Estimates, from a fitted model

# ML-estimated E_g [electronvolts]; ML-estimated mean atomic volume [Å³]
CuCeS3, 1.23 20.4
Si0.8Sn0.2C, 2.38 11.31
AgBiS0.5Se1.5, 0.56 24.5
Tl2Ga2WSe6, 1.59 27.2
BaLi4(BO3)2, 6.37 10.71
In0.05Al0.95Br3, 4.84 33.8
La1.3Bi0.7Te3 [C2/m, no. 12], 0.18 33.6
Ca3SiI2, 1.60 32.9
Mn0.9Cd0.1Te, 1.63 26.9
Ca3LuCNCl2 [Pnma, no. 62], 1.71 19.90
Ce0.5Sm0.5O1.9, 3.21 13.60
NaAs3F10, 5.85 15.46
ZnC2N1.9Sb0.1, 5.38 18.31
Li3SbTe4, 0.79 29.2
Ba3B0.06Bi1.94P4O16, 4.07 14.59
RbYZnSe3, 2.52 28.4
ZnIn2O2.68Te1.32, 1.51 19.95
Zn0.79S0.55Ga0.21P0.45, 2.42 19.73
CeCrSe2O, 0.64 18.54
Mg0.9Sn0.1O, 5.93 9.98
Ba4Zr3O10 [Fmmm, no. 69], 4.63 15.78
Li2CoSi2S6, 2.52 19.60
Rb3B6O10F [R3m, no. 160], 6.85 13.19
Al2Zn0.95Hg0.05S4, 3.45 18.10